These calculated values have been blurred a little, so none is exact.

Turning to C replacing As at the interface between In0.5Al0.5As and the In0.5Ga0.5As(001) substrate (0.72×10¹⁴ atoms/cm²), the approximate r2SCAN segregation energy (from the interior of In0.5Al0.5As) amounts to about 0.0 eV.
Our approximate r2SCAN estimate of the segregation energy (from the interior of Al0.25Ga0.75As) for the B-for-Al or B-for-Ga substitution at the heterointerface of Al0.25Ga0.75As on (001)-oriented GaAs (1.56×10¹⁴ atoms/cm²) is about 0.04 eV.
Within approximate HSE06, the segregation energy (from the interior of Ge) for B in place of Ge or Si at the interface of Ge on Si0.25Ge0.75(001) (1.59×10¹⁴ per cm²) (remark: the alloy is an ordered stand-in) comes to about 0.02 eV.
For the Sc-for-Al or Sc-for-Ga substitution at the heterointerface of AlN on (0001)-oriented GaN (0.71×10¹⁴ atoms/cm²), approximate r2SCAN gives the segregation energy (from the interior of AlN) as -0.01 eV.
What does approximate HSE06 give for the segregation energy (from the interior of Al0.5Ga0.5As) of P replacing As at the interface between Al0.5Ga0.5As and the GaAs(001) substrate (1.56×10¹⁴ atoms/cm²)? about 0.0 eV.
The predicted segregation energy (from the interior of In0.5Ga0.5P) for the Sb-for-As or Sb-for-P substitution at the heterointerface of In0.5Ga0.5P on (001)-oriented GaAs (1.56×10¹⁴ atoms/cm²), using approximate r2SCAN, is about -0.24 eV.
The predicted segregation energy (from the interior of In0.5Ga0.5As) for an interstitial hydrogen atom at the interface of In0.5Ga0.5As grown on (001)-oriented InP (1.43×10¹⁴ atoms/cm²), using approximate HSE06, is 0.1 eV.
For Tl in place of Ge or Si at the interface of Si on Si0.75Ge0.25(001) (1.66×10¹⁴ per cm²) (remark: the alloy is an ordered stand-in), the segregation energy (from the interior of Si0.75Ge0.25) expected from approximate r2SCAN is about -0.1 eV.
The short answer is that the approximate r2SCAN segregation energy (from the interior of In0.25Ga0.75As) for Bi replacing As at the interface between In0.25Ga0.75As and the GaAs(001) substrate (0.78×10¹⁴ atoms/cm²) is about 0.0 eV.
Method: approximate HSE06; property: segregation energy (from the interior of GaAs); structure: the Sn-for-Al or Sn-for-Ga substitution at the heterointerface of Al0.5Ga0.5As on (001)-oriented GaAs (1.56×10¹⁴ atoms/cm²); value: about -0.04 eV.
The entry for an interfacial Pb_Ge or Pb_Si defect in the Si0.5Ge0.5/Si(110) heterostructure (0.6×10¹⁴ atoms/cm²) (remark: the alloy is an ordered stand-in) records the approximate r2SCAN segregation energy (from the interior of Si0.5Ge0.5) as about -0.01 eV.
Density functional theory with approximate r2SCAN puts the segregation energy (from the interior of GaN) for the Fe-for-Al or Fe-for-Ga substitution at the heterointerface of AlN on (0001)-oriented GaN (2.85×10¹⁴ atoms/cm²) at about -0.11 eV.
We consider Bi in place of As at the interface of In0.25Ga0.75As on GaAs(001) (0.78×10¹⁴ per cm²), for which the approximate r2SCAN segregation energy (from the interior of In0.25Ga0.75As) is -0.04 eV.
Going by approximate r2SCAN, the segregation energy (from the interior of In0.5Ga0.5As) for the C-for-As or C-for-P substitution at the heterointerface of In0.5Ga0.5As on (001)-oriented InP (0.72×10¹⁴ atoms/cm²) should be 0.1 eV.
In approximate r2SCAN, the segregation energy (from the interior of Si0.5Ge0.5) associated with interstitial lithium at the interface of Si0.5Ge0.5 grown on (111)-oriented silicon (1.95×10¹⁴ atoms/cm²) (remark: the alloy is an ordered stand-in) is about -0.02 eV.
The approximate HSE06 prediction for the segregation energy (from the interior of Si) of F as an interstitial at the interface of Ge on Si(110) (1.59×10¹⁴ per cm²) is about 0.07 eV.
